Crystal & Space group & System & Theory & Remark & E$_{vac}$ − E$_{VBM}$ [eV] \\
\hline
Ho$_3$GaO$_6$ & Cmc2$_1$ & (110) surface, from the bulk band edges & ML-DFT-r2SCAN & 4f levels left out & 5.67 \\